Estimated by a model fitted to DFT

At the ML-predicted r2SCAN+rVV10 level, P4/nmm ZrSiSe(001) on I-42d AgInTe2(110) (remark: this method failed a lab check: work of separation) shows a work of separation W_sep of 0.21 J/m2. At the ML-predicted r2SCAN+rVV10 level, a P63/mmc C(0001)/Fm-3m YH2(110) stack shows a work of separation W_sep of 1 J/m2. At the ML-predicted r2SCAN+rVV10 level, a R-3m PtCoO2(0001)/P42/mnm ZnF2(100) stack (remark: this method failed a lab check: work of separation) shows a work of separation W_sep of 1.85 J/m2. According to ML-predicted r2SCAN+rVV10, a Pnma TiSi(001)/I41/amd TbVO4(100) stack (remark: this method failed a lab check: work of separation) has a work of separation W_sep of 1.58 J/m2. At the ML-predicted r2SCAN+rVV10 level, a F-43m GaSb(110)/R-3m RbNdSe2(10-14) stack shows a work of separation W_sep of 0.39 J/m2. At the ML-predicted r2SCAN+rVV10 level, an Immm LiC(011)/I-42d AgAlSe2(101) stack shows a work of separation W_sep of 0.56 J/m2. According to ML-predicted r2SCAN+rVV10, a Pm-3m YPd3(110)/P63/mmc Ru(0001) stack has a work of separation W_sep of 3.56 J/m2. At the ML-predicted r2SCAN+rVV10 level, Pm-3m NbIr3(100) on P-3m1 La2O2Se(01-11) (remark: this method failed a lab check: work of separation) shows a work of separation W_sep of 2.17 J/m2.